# Neural-network predictions

- VNi₂Ga/GaN (000-1) interface: ML-DFT (r2SCAN) interface energy 1.6 J/m²
- TaRh3 on ZnS(110): ML-DFT (r2SCAN) interface energy 1.3 J/m²
- Sb/InAlP₂ (110) interface: ML-DFT (r2SCAN) interface energy 0.6 J/m²
- YZn₃/c-BN (110) interface: ML-DFT (r2SCAN) interface energy 3.0 J/m²
- MgB₂/O-terminated diamond (001) interface: ML-DFT (r2SCAN) interface energy -4.5 J/m²
- MnNi₃/GaN (10-10) interface: ML-DFT (r2SCAN) interface energy 2.7 J/m²
- MgEr on Si(001): ML-DFT (r2SCAN) interface energy -0.6 J/m²
- TaS₂/H-terminated diamond (001) interface: ML-DFT (r2SCAN) interface energy 1.1 J/m²
- RhGa/AlN (10-10) interface: ML-DFT (r2SCAN) interface energy 2.2 J/m²
- Pd2Si on AlP(001): ML-DFT (r2SCAN) interface energy 1.1 J/m²
- Ca₅Si₃/4H-SiC (000-1) interface: ML-DFT (r2SCAN) interface energy 1.6 J/m²
- ScB₂/AlP (001) interface: ML-DFT (r2SCAN) interface energy 1.1 J/m²
- Pd/diamond (111) interface: ML-DFT (r2SCAN) interface energy 3.4 J/m²
- PtSn₄/diamond (111) interface: ML-DFT (r2SCAN) interface energy 3.6 J/m²
- OsB₂/AlN (0001) interface: ML-DFT (r2SCAN) interface energy 2.3 J/m²
- Hf/AlGaN₂ (10-10) interface: ML-DFT (r2SCAN) interface energy -2.2 J/m²
- HfGa₂/AlP (110) interface: ML-DFT (r2SCAN) interface energy 1.0 J/m²
- NbS/InGaAs₂ (001) interface: ML-DFT (r2SCAN) interface energy 0.3 J/m²
- MgAg on In2AsP(001): ML-DFT (r2SCAN) interface energy 0.3 J/m²
- ErSi/AlN (10-10) interface: ML-DFT (r2SCAN) interface energy 1.8 J/m²
- Ca₂N/3C-SiC (001) interface: ML-DFT (r2SCAN) interface energy 0.9 J/m²
- ZrCu₅/6H-SiC (000-1) interface: ML-DFT (r2SCAN) interface energy 1.4 J/m²
- ScGe/BP (110) interface: ML-DFT (r2SCAN) interface energy 0.6 J/m²
- IrTe2 on 4H-SiC(0001): ML-DFT (r2SCAN) interface energy 1.0 J/m²